Formula  Functional  Interfacial energy σ [J/m²]
AlP(001) contacted by PdZn  ML-r2SCAN meta-GGA  0.99